Rough figures, taken from calculations and perturbed at random

Task: estimate the approximate HSE06 result for a vacancy left by a missing Zr atom directly beside substitutional Si on the Zr site in monoclinic ZrO2 (remark: the host may rearrange around Si_Zr–v_Zr(0); the host may rearrange around v_Zr(0); v_Zr can rearrange into a lower defect).
Answer: fixed-charge binding energy (q = 0) 1.17 eV

Task: estimate the approximate HSE06 result for F on O's site next to a vacancy of Mg in rock-salt MgO.
Answer: binding energy of the complex formed via F_O(+1) + v_Mg(-2) → F_O–v_Mg(-1) 1.69 eV

Task: estimate the approximate HSE06 result for Au on the Si sublattice adjacent to N on the Si sublattice in diamond cubic Si (space group Fd-3m).
Answer: fixed-charge binding energy for Au_Si(0) + N_Si(0) → Au_Si–N_Si(0) 2.28 eV

Task: estimate the approximate HSE06 result for a Ge atom occupying a Si site next to Si substituting for N in β-Si3N4 (remark: Ge_Si–Si_N(+1) can rearrange into a lower defect; the host may rearrange around Ge_Si–Si_N(+1); Ge_Si–Si_N can rearrange into a lower defect).
Answer: fixed-charge binding energy (q = +1) 1.13 eV

Q: What does approximate HSE06 give for the O_P substitutional defect in the first coordination shell of the Te_P substitutional defect in zinc-blende GaP?
A: The binding energy (Fermi level at the valence band's top) is -0.32 eV.

Task: estimate the approximate HSE06 result for a complex of a B atom occupying a Ga site and a vacancy on the As site in zinc-blende GaAs (remark: B_Ga–v_As can rearrange into a lower defect; v_As can rearrange into a lower defect).
Answer: complex binding energy with E_F at the valence band's top 0.38 eV

Q: What does approximate HSE06 give for the Si_B-V_N pair in c-BN (remark: v_N can rearrange into a lower defect)?
A: The binding energy (positive if they attract) (Si_B(0) + v_N(-1) → Si_B–v_N(-1)) is 6.06 eV.

Task: estimate the approximate HSE06 result for Al substituting for Zr paired with La substituting for Hf in HfZrO4 (space group Pc) (an ordered alloy) (remark: the host may rearrange around Al_Zr–La_Hf(0)).
Answer: binding energy for all-neutral constituents 0.95 eV

Q: What does approximate HSE06 give for C on S's site next to O on S's site in 2H-MoS2 (space group P63/mmc) (remark: C_S–O_S(-1) has its parts in two layers)?
A: The binding energy when E_F lies at the conduction band's bottom is -0.07 eV.

Q: What does approximate HSE06 give for the V_F-V_F complex in CaF2 (space group Fm-3m)?
A: The binding energy when E_F lies at the host's own trapped hole's level is -0.97 eV.

Task: estimate the approximate HSE06 result for B on Ga's site next to Si on Ga's site in wurtzite GaN.
Answer: binding energy (positive if they attract) (B_Ga(0) + Si_Ga(+1) → B_Ga–Si_Ga(+1)) -0.15 eV

Q: What does approximate HSE06 give for a complex of C replacing an As atom and substitutional C on the As sublattice in CuAu-I ordered InGaAs2 (an ordered alloy)?
A: The binding energy when E_F lies at mid-gap is 0.46 eV.

Task: estimate the approximate HSE06 result for zirconium substituting for hafnium next to a Zr_Hf substitution in HfO2 (space group Pca21).
Answer: binding energy (positive if they attract) (between neutral defects) 0.2 eV

Q: What does approximate HSE06 give for Li on the Be sublattice adjacent to substitutional B on the Be site in wurtzite BeO (remark: B_Be–Li_Be(-6) can rearrange into a lower defect; some electrons of B_Be–Li_Be(-6) may be the host's own; B_Be–Li_Be(-6) may not be converged; B_Be(-4) can rearrange into a lower defect; B_Be(-4) may not be converged)?
A: The fixed-charge binding energy (q = -6) is -1.61 eV.

Q: What does approximate HSE06 give for Al at a site normally held by Si adjacent to one Li atom in an interstitial position in alpha-quartz SiO2 (space group P3221)?
A: The binding energy, neutral complex from neutral partners is 7.18 eV.

Q: What does approximate HSE06 give for the Al_Si-Si_C pair in 4H-SiC?
A: The neutral binding energy is 0.67 eV.